Estimates for ideal, clean interfaces

Within surrogate r2SCAN+rVV10, magnesium metavanadate (101̄) [C2/m] on hafnium oxide (111) [Fm3̄m] is found to have a work of separation per unit area of 1.21 J/m^2.